Estimated by a model fitted to DFT

{"formula": "Pnma Pd3B(010) on P6/mmm YCu5(10-10)", "xc": "ML-estimated r²SCAN+rVV10", "work of interfacial separation [J/m2]": 3.4}
{"formula": "magnesium(0001) [P63/mmc] deposited on Mo3Ga(110) [Pm-3n]", "xc": "ML-estimated r²SCAN+rVV10", "work of interfacial separation [J/m2]": 2.7}
{"formula": "Fm-3m ErSb(100) on P63mc BeO(10-10)", "xc": "ML-estimated r²SCAN+rVV10", "remark": "this method failed a lab check: work of separation", "work of interfacial separation [J/m2]": 0.9}
{"formula": "titanium aluminum carbide 312 (0001) [P63/mmc] deposited on ZnO2H2(001) [P212121]", "xc": "ML-estimated r²SCAN+rVV10", "remark": "this method failed a lab check: work of separation", "work of interfacial separation [J/m2]": 3}
{"formula": "Pnma PtGe(001) on Fm-3m Rh(100)", "xc": "ML-estimated r²SCAN+rVV10", "work of interfacial separation [J/m2]": 3.7}
{"formula": "cadmium tin arsenide (100) [I-42d] deposited on zinc gallate (100) [Fd-3m]", "xc": "ML-estimated r²SCAN+rVV10", "work of interfacial separation [J/m2]": 1.4}
{"formula": "bismuth indate (100) [Pna21] deposited on cesium lead bromide (110) [Pm-3m]", "xc": "ML-estimated r²SCAN+rVV10", "work of interfacial separation [J/m2]": 0.7}
{"formula": "neodymium antimonide (100) [Fm-3m] deposited on tungsten carbide (10-10) [P-6m2]", "xc": "ML-estimated r²SCAN+rVV10", "work of interfacial separation [J/m2]": 2.2}
{"formula": "zinc tin phosphide (110) [I-42d] deposited on potassium hydride (110) [Fm-3m]", "xc": "ML-estimated r²SCAN+rVV10", "work of interfacial separation [J/m2]": 1.3}
{"formula": "HoMg(100) [Pm-3m] deposited on dinickel germanide (100) [Pnma]", "xc": "ML-estimated r²SCAN+rVV10", "work of interfacial separation [J/m2]": 3.5}
{"formula": "Hf3Al3C5(0001) [P63/mmc] deposited on Pt3Te4(0001) [R-3m]", "xc": "ML-estimated r²SCAN+rVV10", "work of interfacial separation [J/m2]": 1.5}
{"formula": "interface between sodium(110) and divanadium carbide (110) (ζ-Fe2N structure)", "xc": "ML-estimated r²SCAN+rVV10", "remark": "this method has passed no lab check, and failed one on pairs that react", "work of separation (WoS) [J/m2]": 1.3}
{"formula": "I4/m Ti5Te4(100) on P63/mmc Sr(10-10)", "xc": "ML-estimated r²SCAN+rVV10", "work of interfacial separation [J/m2]": 0.9}
{"formula": "LaNi2(111) [Fd-3m] deposited on silver(111) [Fm-3m]", "xc": "ML-estimated r²SCAN+rVV10", "work of interfacial separation [J/m2]": 2.1}
{"formula": "potassium(110) [Im-3m] deposited on Ba3SnO(110) [Pm-3m]", "xc": "ML-estimated r²SCAN+rVV10", "work of interfacial separation [J/m2]": 0.4}
{"formula": "titanium(10-10) [P63/mmc] deposited on gallium antimonide (110) [F-43m]", "xc": "ML-estimated r²SCAN+rVV10", "remark": "this method failed a lab check: work of separation", "work of interfacial separation [J/m2]": 2.8}